Surrogate-model predictions

We ran ML-predicted r2SCAN+rVV10 on I4/mcm W5Si3(101) on Fm-3m Ir(111) and found that its work per unit area to separate the interface into two free surfaces is 5.3 J m-2.

We ran ML-predicted r2SCAN+rVV10 on tetragonal YSi2(001) on TiO(201) and found that its work per unit area to separate the interface into two free surfaces is 2.4 J m-2.

We ran ML-predicted r2SCAN+rVV10 on NaI(100) on CrSi2(10-10) and found that its work per unit area to separate the interface into two free surfaces is 0.7 J m-2.

We ran ML-predicted r2SCAN+rVV10 on hexagonal Co(10-10) on monoclinic HfO2(10-1) (remark: this method failed a lab check: work of separation) and found that its work per unit area to separate the interface into two free surfaces is 1.7 J m-2.

When the CuZn(110)–YOF(0001) (rhombohedral oxyfluoride structure) interface is calculated with ML-predicted r2SCAN+rVV10 (remark: this method failed a lab check: a work of adhesion's change between two substrates), the reversible work per unit area to separate the interface into two free surfaces is 0.4 J m-2.

We ran ML-predicted r2SCAN+rVV10 on Cs(110) on TiIr3(110) and found that its work per unit area to separate the interface into two free surfaces is 1.2 J m-2.

When Pnma Ni2Si(100) on Pm-3m YZn(111) is calculated with ML-predicted r2SCAN+rVV10, the work per unit area to separate the interface into two free surfaces is 3.5 J m-2.

We ran ML-predicted r2SCAN+rVV10 on Fm-3m Pt(111) on Pbca HfO2(011) (remark: this method failed a lab check: work of separation) and found that its work per unit area to separate the interface into two free surfaces is 1.6 J m-2.

We ran ML-predicted r2SCAN+rVV10 on I4/mcm CoSn2(101) on Fd-3m Ge(100) (remark: this method failed a lab check: work of separation) and found that its work per unit area to separate the interface into two free surfaces is 1.4 J m-2.

When Nb4N5(001) on HfTe2(0001) is calculated with ML-predicted r2SCAN+rVV10, the work per unit area to separate the interface into two free surfaces is 0.9 J m-2.

When Ir(111) on Li2O(111) (antifluorite structure) is calculated with ML-predicted r2SCAN+rVV10 (remark: this method failed a lab check: a work of adhesion's change between two substrates), the reversible work per unit area to separate the interface into two free surfaces is 0.8 J m-2.

We ran ML-predicted r2SCAN+rVV10 on RuAl(100) on NdS2(010) (remark: this method failed a lab check: work of separation) and found that its work per unit area to separate the interface into two free surfaces is 2.9 J m-2.

When Fe(110) on Co2MnSi(111) is calculated with ML-predicted r2SCAN+rVV10, the work per unit area to separate the interface into two free surfaces is 4.7 J m-2.

We ran ML-predicted r2SCAN+rVV10 on P63/mmc GaS(0001) on Fm-3m ThO2(111) and found that its work per unit area to separate the interface into two free surfaces is 0.4 J m-2.

We ran ML-predicted r2SCAN+rVV10 on Rh(111) on BaO(001) (rock salt structure) (remark: this method failed a lab check: a work of adhesion's change between two substrates) and found that its reversible work per unit area to separate the interface into two free surfaces is 1.1 J m-2.

When CaTiO3(010) on PbI2(0001) [4H polytype] is calculated with ML-predicted r2SCAN+rVV10, the work per unit area to separate the interface into two free surfaces is 0.3 J m-2.

We ran ML-predicted r2SCAN+rVV10 on HfB2(11-20) on Au(100) and found that its work per unit area to separate the interface into two free surfaces is 3.3 J m-2.

We ran ML-predicted r2SCAN+rVV10 on CsBr(110) on TbNiSb(100) and found that its work per unit area to separate the interface into two free surfaces is 0.6 J m-2.

When hexagonal C(0001) on AlTi4N3(0001) is calculated with ML-predicted r2SCAN+rVV10, the work per unit area to separate the interface into two free surfaces is 2.1 J m-2.

We ran ML-predicted r2SCAN+rVV10 on F-43m GaN(100) on F-43m AlSb(100) and found that its work per unit area to separate the interface into two free surfaces is 3.5 J m-2.

When Sr2PdO3(101) on La2GeI2(0001) is calculated with ML-predicted r2SCAN+rVV10, the work per unit area to separate the interface into two free surfaces is 0.4 J m-2.

When I4/mmm K2HgO2(001) on I4/mcm Ba3TiS5(001) is calculated with ML-predicted r2SCAN+rVV10, the work per unit area to separate the interface into two free surfaces is 0.4 J m-2.

We ran ML-predicted r2SCAN+rVV10 on MnGa(001) on tetragonal BaTiO3(100) (remark: this method failed a lab check: work of separation) and found that its work per unit area to separate the interface into two free surfaces is 2.6 J m-2.

When Nb(110) on Ni3B(001) is calculated with ML-predicted r2SCAN+rVV10, the work per unit area to separate the interface into two free surfaces is 4.7 J m-2.

We ran ML-predicted r2SCAN+rVV10 on Ir(100) on CaAgP(10-10) (remark: this method failed a lab check: work of separation) and found that its work per unit area to separate the interface into two free surfaces is 3.6 J m-2.

We ran ML-predicted r2SCAN+rVV10 on Nd2O2Se(01-11) on Ba3Nb2O8(01-12) and found that its work per unit area to separate the interface into two free surfaces is 1 J m-2.

When SiC(100) (F-43m) on HgI2(001) is calculated with ML-predicted r2SCAN+rVV10, the work per unit area to separate the interface into two free surfaces is 1.9 J m-2.

We ran ML-predicted r2SCAN+rVV10 on TaAs(103) on rhombohedral Al2O3(11-23) (remark: this method failed a lab check: work of separation) and found that its work per unit area to separate the interface into two free surfaces is 1.1 J m-2.

When the K(110)–MoB(110) (α-MoB structure) interface is calculated with ML-predicted r2SCAN+rVV10 (remark: this method has passed no lab check, and failed one on pairs that react), the reversible work per unit area to separate the interface into two free surfaces is 1.2 J m-2.

We ran ML-predicted r2SCAN+rVV10 on Ni(100) on Ni3Si(100) and found that its work per unit area to separate the interface into two free surfaces is 5.9 J m-2.

We ran ML-predicted r2SCAN+rVV10 on the Pt(111)–W2C(111) (ζ-Fe2N structure) interface (remark: this method has passed no lab check, and failed one on pairs that react) and found that its reversible work per unit area to separate the interface into two free surfaces is 4.3 J m-2.

We ran ML-predicted r2SCAN+rVV10 on SiGe(110) on Sc2Se3(001) and found that its work per unit area to separate the interface into two free surfaces is 1.3 J m-2.